Calculated results with some random noise added

At the approximate HSE06 level, a complex of a Sc_Zr substitution and substitutional Ta on the Zr sublattice in monoclinic ZrO2 (P21/c) (remark: the host may rearrange around Sc_Zr(+1)) shows a binding energy at E_F = the host's own trapped hole's level of 0.3 eV.